Machine-learning estimates for real and hypothetical materials:

We ran ML-r²SCAN+rVV10 and PBEsol+U on ordered Zn0.5Mg0.5In2S4 in Cm, #8 and found that its static dielectric constant κ is 12.5.
We ran ML-r²SCAN on Cd4Mg8P6O3 in P-1, #2 and found that its static dielectric constant κ is 23.8.
We ran ML-HSEsol on CaB2S4 in Cccm, #66 and found that its static dielectric constant κ is 8.1.
We ran ML-r²SCAN on Sr2B2Se5 in P-1, #2 and found that its static dielectric constant κ is 8.9.
When ordered Sr0.25Ca0.75S in Cmmm, #65 is calculated with ML-r²SCAN and r²SCAN+rVV10, the static dielectric constant κ is 10.7.
When HfCaGe2O7 in C2, #5 is calculated with ML-r²SCAN, the static dielectric constant κ is 13.9.
When GaGd3O6 in Ia-3, #206 is calculated with ML-r²SCAN+rVV10, with HSE06's ε∞, the static dielectric constant κ is 16.0.
When TaYbSr2O6 in P2_1/c, #14 is calculated with ML-r²SCAN+U and HSE06, the static dielectric constant κ is 23.4.
We ran ML-r²SCAN+U+rVV10 and HSE06 on (VO)2F4·3H2O in C2/c and found that its static dielectric constant κ is 5.82.
When Au2ZnSiS4 in P-42c, #112 is calculated with ML-r²SCAN+rVV10 and HSE06, the static dielectric constant κ is 7.5.
We ran ML-r²SCAN on TiSrTeO6 in P-31c, #163 and found that its static dielectric constant κ is 12.5.
When FeSeO4F in P4/mmm, #123 is calculated with ML-r²SCAN+U and HSE06, the static dielectric constant κ is 10.3.
When Gd2CaO4 in Cmce is calculated with ML-r²SCANh, the static dielectric constant κ is 22.4.
We ran ML-r²SCAN on Mg5HgS6 in C2/c and found that its static dielectric constant κ is 20.6.
We ran ML-r²SCAN on PdK2O4 in I4/mmm, #139 and found that its static dielectric constant κ is 10.7.
We ran ML-r²SCAN+rVV10 on SrSi2O5 in Pnma, #62 and found that its static dielectric constant κ is 6.6.
We ran ML-r²SCAN+U, with HSE06's ε∞ on ZnGd2O4 in C2/m, #12 and found that its static dielectric constant κ is 16.9.
We ran ML-r²SCAN on NaSc2GaGeWO10 in I-4, #82 and found that its static dielectric constant κ is 21.5.
We ran ML-r²SCAN on CuAgPO4 in P2_1/c, #14 and found that its static dielectric constant κ is 9.9.
When ErLaS3 in P2_1/m, #11 is calculated with ML-r²SCANh, the static dielectric constant κ is 17.5.
We ran ML-r²SCAN and r²SCAN+rVV10 on PdSeS in P2_1, #4 and found that its static dielectric constant κ is 14.3.
When CrScHgS4 in Imma, #74 is calculated with ML-r²SCAN and PBEsol+U, the static dielectric constant κ is 18.5.
We ran ML-HSE on Sn3O2Br2 in C2/m, #12 and found that its static dielectric constant κ is 20.4.
When Nb2Fe2O7 in C2/m, #12 is calculated with ML-r²SCAN, the static dielectric constant κ is 17.1.